Q: What does ML-r²SCAN give for a film of HoTa on amorphous HfSiO4, with 7 interfacial O atoms per nm² (remark: a learned potential made the glass; this method failed a lab check)?
A: The metal gate effective work function is 3.67 eV.